Estimates from a network trained on simulations for real and hypothetical materials (not first-principles results):

We ran ML-r2SCAN, quasi-harmonic to first order on Zr2Co2Au (space group P4/mbm) and found that its mean linear thermal expansion at 300 K by r2SCAN is 9.9 10⁻⁶/K.

We ran ML-r2SCAN, quasi-harmonic to first order on ScZrTa3C5 (space group R3m) and found that its mean linear thermal expansion at 300 K by r2SCAN is 6.1 10⁻⁶/K.

When BaY2CoO5 (space group P-1) is calculated with ML-r2SCAN+U, the mean linear thermal expansion at 300 K is 11.2 ppm/K.

When Mg2SiGeAs4 (space group I-42d) is calculated with ML-r2SCAN, the mean linear thermal expansion at 300 K is 5.3 ppm/K.

We ran ML-r2SCAN, quasi-harmonic to first order on Cu8ZnGe2 (space group Immm) and found that its mean linear thermal expansion at 300 K by r2SCAN is 18.4 10⁻⁶/K.

When Hf3ScTe3N (space group C2/m) is calculated with ML-r2SCAN, quasi-harmonic to first order, the mean linear thermal expansion at 300 K by r2SCAN is 10.6 10⁻⁶/K.

When HfAuSi (space group Pnma) is calculated with ML-r2SCAN, the mean linear thermal expansion at 300 K is 10.2 ppm/K.

We ran ML-r2SCAN, quasi-harmonic to first order on Tl4TiO4 (space group P2_1/m) and found that its mean linear thermal expansion at 300 K by r2SCAN is 18.9 10⁻⁶/K.

We ran ML-r2SCAN on BaMn2O2 (space group I41/amd) and found that its mean linear thermal expansion at 300 K is 11.1 ppm/K.

When Y5MgAg4 (space group P4/mmm) is calculated with ML-r2SCAN, the mean linear thermal expansion at 300 K is 13.2 ppm/K.

We ran ML-r2SCAN on Ti2VFe (space group P2_1/m) and found that its mean linear thermal expansion at 300 K is 8.6 ppm/K.

When Sr3Th3InN5 (space group R-3) is calculated with ML-r2SCAN+rVV10, quasi-harmonic to first order, the mean linear thermal expansion at 300 K by r2SCAN is 9.4 10⁻⁶/K.

We ran ML-r2SCAN on Sc4Ir7Ge6 (space group Im-3m) and found that its mean linear thermal expansion at 300 K is 8.6 ppm/K.

When LaCaZn4 (space group F-43m) is calculated with ML-r2SCAN, quasi-harmonic to first order, the mean linear thermal expansion at 300 K by r2SCAN is 20.1 10⁻⁶/K.

We ran ML-r2SCAN on Mn2Si (space group P-3m1) and found that its mean linear thermal expansion at 300 K is 13.6 ppm/K.

When Sr3La3Ge4 (space group P2_1/m) is calculated with ML-r2SCAN, the mean linear thermal expansion at 300 K is 13.4 ppm/K.

When MgBiO2Cl (space group I4mm) is calculated with ML-r2SCAN+rVV10, quasi-harmonic to first order, the mean linear thermal expansion at 300 K by r2SCAN is 15.6 10⁻⁶/K.

When NaSi2N3 (space group Cmc21) is calculated with ML-r2SCAN, quasi-harmonic to first order, the mean linear thermal expansion at 300 K by r2SCAN is 4.5 10⁻⁶/K.

We ran ML-r2SCAN, quasi-harmonic to first order on VCo2Sb (space group R-3m) and found that its mean linear thermal expansion at 300 K by r2SCAN is 11.7 10⁻⁶/K.

We ran ML-r2SCAN, quasi-harmonic to first order on TiNi2Pt9 (space group P4/mmm) and found that its mean linear thermal expansion at 300 K by r2SCAN is 9.7 10⁻⁶/K.

We ran ML-r2SCAN, quasi-harmonic to first order on MgPd2Tl (space group Fm-3m) and found that its mean linear thermal expansion at 300 K by r2SCAN is 21.0 10⁻⁶/K.

We ran ML-r2SCAN, quasi-harmonic to first order on Si3Ge3As4O18 (space group Pc) and found that its mean linear thermal expansion at 300 K by r2SCAN is 5.6 10⁻⁶/K.

When Y2MoN3 (space group Immm) is calculated with ML-r2SCAN, quasi-harmonic to first order, the mean linear thermal expansion at 300 K by r2SCAN is 7.4 10⁻⁶/K.

When LaCo (space group Fdd2) is calculated with ML-r2SCAN, quasi-harmonic to first order, the mean linear thermal expansion at 300 K by r2SCAN is 11.3 10⁻⁶/K.

We ran ML-r2SCAN, quasi-harmonic to first order on B2Rh7C (space group P63mc) and found that its mean linear thermal expansion at 300 K by r2SCAN is 8.0 10⁻⁶/K.

When CeCuSi (space group P6_3/mmc) is calculated with ML-r2SCAN, the mean linear thermal expansion at 300 K is 10.2 ppm/K.

When AsAgPt2 (space group P4/mmm) is calculated with ML-r2SCAN, quasi-harmonic to first order, the mean linear thermal expansion at 300 K by r2SCAN is 14.8 10⁻⁶/K.

We ran ML-r2SCAN+U on Ba3NiNb2S9 (space group P-3m1) and found that its mean linear thermal expansion at 300 K is 16.2 ppm/K.

We ran ML-r2SCAN on Ca5Ga3 (space group I4/mcm) and found that its mean linear thermal expansion at 300 K is 18.1 ppm/K.

When Mg2V2O7 (space group C2/c) is calculated with ML-r2SCAN, quasi-harmonic to first order, the mean linear thermal expansion at 300 K by r2SCAN is 2.8 10⁻⁶/K.

When Gd2Zn2O5 (space group P2/m) is calculated with ML-r2SCAN, quasi-harmonic to first order, the mean linear thermal expansion at 300 K by r2SCAN is 7.4 10⁻⁶/K.

We ran ML-r2SCAN, quasi-harmonic to first order on WTa3N4 (space group C2/m) and found that its mean linear thermal expansion at 300 K by r2SCAN is 5.5 10⁻⁶/K.